Within ML-DFT (PBEsol), La3NbO7 (space group C222_1) (remark: without LO-TO splitting) is found to have a maximum zone-center phonon frequency (no LO-TO splitting) of 796 cm^-1.
Si5Ge16 (space group C2) was studied in ML-r2SCAN meta-GGA (remark: without LO-TO splitting), where its maximum zone-center phonon frequency (no LO-TO splitting) equals 419 cm^-1.
Within ML-r2SCAN meta-GGA, MgIr2Ge (space group Fm-3m) (remark: without LO-TO splitting) is found to have a maximum zone-center phonon frequency (no LO-TO splitting) of 282 cm^-1.
Within ML-r2SCAN meta-GGA, alpha-bismuth tantalate (remark: without LO-TO splitting) is found to have a maximum zone-center phonon frequency (no LO-TO splitting) of 883 cm^-1.
Sr4Zr6O19 (space group R3m) was studied in ML-r2SCAN meta-GGA (remark: without LO-TO splitting), where its maximum zone-center phonon frequency (no LO-TO splitting) equals 968 cm^-1.
BaAgAuAsTe4 (space group C2) was studied in ML-r2SCAN+rVV10 (remark: without LO-TO splitting), where its maximum zone-center phonon frequency (no LO-TO splitting) equals 194 cm^-1.
Within ML-r2SCAN meta-GGA, nickel selenide (space group P2_1/c) (remark: without LO-TO splitting) is found to have a maximum zone-center phonon frequency (no LO-TO splitting) of 255 cm^-1.
Within ML-r2SCAN meta-GGA, CdZnTeS (space group R3m) (remark: without LO-TO splitting) is found to have a maximum zone-center phonon frequency (no LO-TO splitting) of 276 cm^-1.
Ca2GaTaO6 (space group C2/m) was studied in ML-r2SCAN meta-GGA (remark: without LO-TO splitting), where its maximum zone-center phonon frequency (no LO-TO splitting) equals 837 cm^-1.
Within ML-r2SCAN+rVV10, Mn(C4H4N2)2(SeCN)2 (space group C2/m) (remark: without LO-TO splitting) is found to have a maximum zone-center phonon frequency (no LO-TO splitting) of 3278 cm^-1.
Within ML-r2SCAN+U, Zr11CaO24 (space group Pmm2) (remark: without LO-TO splitting) is found to have a maximum zone-center phonon frequency (no LO-TO splitting) of 758 cm^-1.
La2BeO4 (space group P2_1/c) was studied in ML-r2SCAN meta-GGA (remark: without LO-TO splitting), where its maximum zone-center phonon frequency (no LO-TO splitting) equals 818 cm^-1.
LaY(AsO4)2 (space group I-4) was studied in ML-r2SCAN meta-GGA (remark: without LO-TO splitting), where its maximum zone-center phonon frequency (no LO-TO splitting) equals 802 cm^-1.
CsRbZn2Sb2 (space group P-3m1) was studied in ML-r2SCAN+rVV10 (remark: without LO-TO splitting), where its maximum zone-center phonon frequency (no LO-TO splitting) equals 204 cm^-1.
C18H10Cl2 (space group P-1) was studied in ML-r2SCAN+rVV10 (remark: without LO-TO splitting), where its maximum zone-center phonon frequency (no LO-TO splitting) equals 3078 cm^-1.
Within ML-r2SCAN meta-GGA, perovskite terbium scandate (remark: without LO-TO splitting) is found to have a maximum zone-center phonon frequency (no LO-TO splitting) of 673 cm^-1.
Within ML-r2SCAN meta-GGA, CaSnB12 (space group Fm-3m) (remark: without LO-TO splitting) is found to have a maximum zone-center phonon frequency (no LO-TO splitting) of 1142 cm^-1.
Ta29AsN50 (space group Amm2) was studied in ML-r2SCAN meta-GGA (remark: without LO-TO splitting), where its maximum zone-center phonon frequency (no LO-TO splitting) equals 974 cm^-1.
AgMnNbO4 (space group P-1) was studied in ML-r2SCAN+U (remark: without LO-TO splitting), where its maximum zone-center phonon frequency (no LO-TO splitting) equals 835 cm^-1.
Within ML-r2SCAN+U, CsVF4 (space group P2_1/c) (remark: without LO-TO splitting) is found to have a maximum zone-center phonon frequency (no LO-TO splitting) of 611 cm^-1.
CaNiOS2 (space group C2/m) was studied in ML-r2SCAN meta-GGA (remark: without LO-TO splitting), where its maximum zone-center phonon frequency (no LO-TO splitting) equals 703 cm^-1.
Within ML-r2SCAN+rVV10, K2SnTe2 (space group Cmc2_1) (remark: without LO-TO splitting) is found to have a maximum zone-center phonon frequency (no LO-TO splitting) of 167 cm^-1.
Within ML-HSE06 hybrid DFT, GeTiO4 (space group P21212) (remark: without LO-TO splitting) is found to have a maximum zone-center phonon frequency (no LO-TO splitting) of 844 cm^-1.
Within ML-r2SCAN meta-GGA, YWO4 (space group P-1) (remark: without LO-TO splitting) is found to have a maximum zone-center phonon frequency (no LO-TO splitting) of 839 cm^-1.
RaAg2Nb2O7 (space group I4/mmm) was studied in ML-r2SCAN meta-GGA (remark: without LO-TO splitting), where its maximum zone-center phonon frequency (no LO-TO splitting) equals 763 cm^-1.
Within ML-r2SCAN+U, GdV2InO6 (space group P4mm) (remark: without LO-TO splitting) is found to have a maximum zone-center phonon frequency (no LO-TO splitting) of 713 cm^-1.
rock-salt cadmium selenide was studied in ML-HSE06 hybrid DFT (remark: without LO-TO splitting), where its maximum zone-center phonon frequency (no LO-TO splitting) equals 110 cm^-1.
SrAl2ThO6 (space group P4/mmm) was studied in ML-r2SCAN meta-GGA (remark: without LO-TO splitting), where its maximum zone-center phonon frequency (no LO-TO splitting) equals 768 cm^-1.
Within ML-r2SCAN+rVV10, LaAlTe2 (space group C2/c) (remark: without LO-TO splitting) is found to have a maximum zone-center phonon frequency (no LO-TO splitting) of 308 cm^-1.
CuGa3P2S2 (space group Pm) was studied in ML-r2SCAN+rVV10 (remark: without LO-TO splitting), where its maximum zone-center phonon frequency (no LO-TO splitting) equals 410 cm^-1.
Sc2BeS4 (space group Fd-3m) was studied in ML-r2SCAN meta-GGA (remark: without LO-TO splitting), where its maximum zone-center phonon frequency (no LO-TO splitting) equals 465 cm^-1.
Within ML-r2SCAN meta-GGA, BSiO3 (space group P-31m) (remark: without LO-TO splitting) is found to have a maximum zone-center phonon frequency (no LO-TO splitting) of 1233 cm^-1.